Machine-learning estimates, not calculations

[ML-estimated r²SCAN+rVV10] InSe (0001) (P-6m2) with a body-centered cubic Na (111) overlayer (remark: this method failed a lab check: work of separation): interfacial work of separation = 0.6 J/m^2